ML-r2SCAN+U predicts that La4NiAu [P21/m] has an average acoustic velocity of 1.50 km s⁻¹.